Estimated by a model fitted to DFT

| Crystal | Functional | Remark | Interfacial work of separation [J/m^2] |
|---|---|---|---|
| Pnma PtGe(001) on I-42m Cu2WS4(001) | ML-predicted r2SCAN+rVV10 | this method failed a lab check: work of separation | 0.47 |
| WTe2 (001) (Pmn2_1) with a Ru (0001) (P6_3/mmc) overlayer | ML-predicted r2SCAN+rVV10 | - | 1.71 |
| WC (10-11) (P-6m2) with a NiAs (10-11) (P6_3/mmc) overlayer | ML-predicted r2SCAN+rVV10 | - | 3.49 |
| KCl (100) (Fm-3m) with a ThRh3 (100) (Pm-3m) overlayer | ML-predicted r2SCAN+rVV10 | this method failed a lab check: work of separation | 0.53 |
| CuSbS2 (001) (Pnma) with a ScPt (110) (Pm-3m) overlayer | ML-predicted r2SCAN+rVV10 | this method failed a lab check: work of separation | 1.95 |
| Be(0001) on MgTiO3(0001) (ilmenite structure) | ML-predicted r2SCAN+rVV10 | this method failed a lab check: a work of adhesion's change between two substrates | 0.59 |
| CdTe (110) (F-43m) with a Sc3InN (110) (Pm-3m) overlayer | ML-predicted r2SCAN+rVV10 | this method failed a lab check: work of separation | 1.83 |
| NaCl (110) (Fm-3m) with an InGaSb2 (100) (P-4m2) [zincblende (110)] overlayer | ML-predicted r2SCAN+rVV10 | - | 0.23 |
| Cmcm CaAg(010) on Cmcm BaZnOS(010) | ML-predicted r2SCAN+rVV10 | this method failed a lab check: work of separation | 0.63 |
| CdCN2 (11-20) (R-3m) with a TiN (100) (Fm-3m) overlayer | ML-predicted r2SCAN+rVV10 | this method failed a lab check: work of separation | 0.93 |
| Pa-3 MgTe2(100) on P21 HfZrO4(001) [ferroelectric hafnia (100)] | ML-predicted r2SCAN+rVV10 | - | 0.8 |
| Fm-3m TiN(100) on Fd-3m LiZn(110) | ML-predicted r2SCAN+rVV10 | - | 1.3 |
| Pm-3m ScPt(111) on Pm-3m LuMg(111) | ML-predicted r2SCAN+rVV10 | - | 3.54 |
| NaYS2 (10-14) (R-3m) with a TiRe (100) (Pm-3m) overlayer | ML-predicted r2SCAN+rVV10 | this method failed a lab check: work of separation | 1.56 |
| BaAg5 (11-21) (P6/mmm) with a C (0001) (P6_3/mmc) overlayer | ML-predicted r2SCAN+rVV10 | - | 0.5 |
| Ti2AlC (0001) (P6_3/mmc) with a Ni3Sn4 (20-1) (C2/m) overlayer | ML-predicted r2SCAN+rVV10 | - | 3.69 |
| LaOBr (001) (P4/nmm) with a ZnIn2Se4 (100) (I-4) overlayer | ML-predicted r2SCAN+rVV10 | - | 0.21 |
| La3TaO7 (100) (Cmcm) with a Cr5B3 (001) (I4/mcm) overlayer | ML-predicted r2SCAN+rVV10 | this method failed a lab check: work of separation | 1.24 |
| InGaAs2 (001) (P-4m2) [zincblende (100)] with an IrSi (101) (Pnma) overlayer | ML-predicted r2SCAN+rVV10 | this method failed a lab check: work of separation | 1.57 |
| NaBr (100) (Fm-3m) with a ZrTe3 (001) (P2_1/m) overlayer | ML-predicted r2SCAN+rVV10 | this method failed a lab check: work of separation | 0.19 |
| ZnSnSb2 (101) (I-42d) with a Sm (0001) (P6_3/mmc) overlayer | ML-predicted r2SCAN+rVV10 | this method failed a lab check: work of separation | 1.95 |
| GdNbO4 (010) (C2/c) with a Hf (10-10) (P6_3/mmc) overlayer | ML-predicted r2SCAN+rVV10 | this method failed a lab check: work of separation | 2.29 |
| P63/mmc Mg(10-11) on P42/mnm MoO2(100) | ML-predicted r2SCAN+rVV10 | - | 2.16 |
| TiAlN2 (001) (P4/mmm) [rock salt (100)] with a TaNi2 (112) (I4/mmm) overlayer | ML-predicted r2SCAN+rVV10 | - | 3.84 |